Estimated by a model fitted to DFT

With ML-predicted r2SCAN+rVV10, we obtain for Fm-3m Co(110) on Im-3m Na(110) a separation work of 1.46 J/m^2.

Calculations on rhombohedral KNdS2 (0001)/rhombohedral Bi2Se3 (0001) with ML-predicted r2SCAN+rVV10 yield a separation work of 0.31 J/m^2.

Calculations on Ru (0001)/ReO3 (110) (rhenium trioxide type) with ML-predicted r2SCAN+rVV10 (remark: this method has passed no lab check, and failed one on pairs that react) yield an ideal work of separation (W_sep) of 1.3 J/m^2.

Calculations on Pnma MgB4(100) on I4/mcm TlInTe2(100) with ML-predicted r2SCAN+rVV10 yield a separation work of 0.49 J/m^2.

With ML-predicted r2SCAN+rVV10, we obtain for rhombohedral PdCoO2 (0001)/SiO2 (101) (I-42d) (remark: this method failed a lab check: work of separation) a separation work of 2.54 J/m^2.

Calculations on Fm-3m HfB12(110) on R3m GeTe(11-20) with ML-predicted r2SCAN+rVV10 (remark: this method failed a lab check: work of separation) yield a separation work of 1.72 J/m^2.

Calculations on tetragonal TiGa3 (112)/monoclinic Y2MoO6 (100) with ML-predicted r2SCAN+rVV10 (remark: this method failed a lab check: work of separation) yield a separation work of 1.54 J/m^2.

Calculations on hexagonal WN (10-10)/tetragonal Ca4As2O (001) with ML-predicted r2SCAN+rVV10 (remark: this method failed a lab check: work of separation) yield a separation work of 0.91 J/m^2.

Calculations on hexagonal WS2 (0001)/triclinic Nb2Se9 (010) with ML-predicted r2SCAN+rVV10 yield a separation work of 0.24 J/m^2.

With ML-predicted r2SCAN+rVV10, we obtain for cubic Li2S (111)/hexagonal BN (0001) a separation work of 0.25 J/m^2.

Calculations on TaN (10-10) (P-62m)/perovskite GdScO3 (110) with ML-predicted r2SCAN+rVV10 (remark: this method failed a lab check: work of separation) yield a separation work of 2.79 J/m^2.

With ML-predicted r2SCAN+rVV10, we obtain for I41/amd Sn(100) on P63/m Nb3S4(10-10) a separation work of 1.46 J/m^2.

Calculations on trigonal ZrTe2 (0001)/L12 VIr3 (111) with ML-predicted r2SCAN+rVV10 yield a separation work of 1.25 J/m^2.

Calculations on pyrite-type PdSb2 (111)/hexagonal ScB2 (10-11) with ML-predicted r2SCAN+rVV10 yield a separation work of 2.48 J/m^2.

With ML-predicted r2SCAN+rVV10, we obtain for Im-3m V(110) on I4/mmm Sr2TiO4(001) (remark: this method failed a lab check: work of separation) a separation work of 1.57 J/m^2.

Calculations on Fm-3m CoO(100) on Ibam SiSe2(110) with ML-predicted r2SCAN+rVV10 yield a separation work of 0.45 J/m^2.